HfO2 with a NbY overlayer, interfacial oxygen 7 nm⁻² was studied in ML-DFT-r2SCAN (remark: a learned potential made the glass), where its unrelaxed work of separation equals 3.4 J/m².